Machine-learning estimates, not calculations

SiC (space group F-43m), P_i(-1), 3C by ML-estimated HSE06 -> kinetic barrier to long-range diffusion 1.64 eV
Al2O3 (space group C2/m), vacancy-mediated As_O (V_O partner) with charge -1, θ-phase by ML-r2SCAN -> migration barrier 4.15 eV